Neural-network predictions (not first-principles results):

Pt10LaCa (space group #47), (112) surface plane
functional: ML-r²SCAN
work function: 4.71 eV